Rough figures, taken from calculations and perturbed at random

Task: estimate the approximate r2SCAN result for interstitial iron (Fe_i) diffusion in rutile GeO2 (q=+3, unpaired electrons: 1) (remark: By the program's test, r2SCAN's top is a crossing of two electronic states, and not a smooth saddle; If the spin changes on the way, to 3 unpaired electrons, the barrier in r2SCAN in the smaller cell could be as low as 1.03 eV; If the spin changes on the way, to 5 unpaired electrons, the barrier in r2SCAN could be as low as 0.42 eV; In HSE06 the form with 5 unpaired electrons is 0.19 eV lower, and its own barrier is 0.32 eV).
Answer: migration energy along [0 0 1] 1.83 eV

Q: What does approximate r2SCAN give for interstitial fluorine (F_i) diffusion in monoclinic HfO2 (q=-1)?
A: The Em in the (1 0 0) plane is 1.58 eV.